compound, space group, system, functional, remark, (+/0) donor level below the conduction band [eV]
B2Ti2O5S2, I4/mmm, O on S's site, ML-r2SCAN with HSE06 band edges, further charges may be stable, 1.71